Estimates, from a fitted model

Columns: ML-estimated band gap energy [electronvolts]; ML-estimated enthalpy of formation [eV/atom]
Cs2Pt1.9Si0.1O3 | 1.4, -1.2
Cr11Sb4S22 | 1.0, -0.73
Ir2Sn1.2Ge1.8Se3 | 0.62, -0.54
Rb2FeS2 | 1.8, -1.1
Rb2InAgF1.8Br4.2 | 2.9, -1.7
CuNiO2 | 1.7, -1.0
Bi0.75Au0.25I3 | 1.1, -0.33
Bi0.8In1.2Se3 | 1.0, -0.47
IrSnS (#14) | 1.1, -0.50
In0.8Lu0.2Br3 | 3.7, -1.2
Be0.22Fe0.78O | 1.6, -1.8
LaMnCu0.05P0.95O | 0.9, -2.2
Rb2PPd3S6 | 1.9, -0.74
SrNiNb2O7 | 2.7, -2.7
Rb0.6Cs0.4I | 5.7, -1.8
Y0.95Zr0.05N | 1.8, -2.0
Ba12Ge3Sb5P3O12 | 1.3, -2.1
Sr2Sb4S10Ge | 1.9, -0.8
Ba3Sn0.2Bi2.8Se8 | 0.9, -1.2
NdBiSSeO | 0.57, -1.8
TlAg3Se2 | 0.72, -0.20
SrGa2Se4 | 2.9, -1.2
K2.85Rb0.15AgSn3Se8 (#125) | 1.8, -0.75
EuMgSnSe4 | 1.8, -1.3
In1.53As24.47O38 | 3.6, -1.4
LaOBi0.99B0.01S2 (#129) | 1.0, -1.9
Nb3TlTiCl11 | 1.0, -1.5
Al3P2AgS2 | 2.2, -0.8
CdAg2SnS3 | 1.7, -0.39
H3AuCl3N | 2.9, -0.33
La1.93Ca0.07NiO4 | 3.7, -3.0
Cu3Bi6S9.5IO0.5 | 0.72, -0.40